1. strontium scandium nitride (Sr3ScN3) in Pmna, #53: ML-DFT-r2SCAN DOS effective mass m*_DOS (holes) 5 m_e
2. Rb2YSi2P2N7 in P-1: ML-DFT-r2SCAN DOS effective mass m*_DOS (holes) 3.0 m_e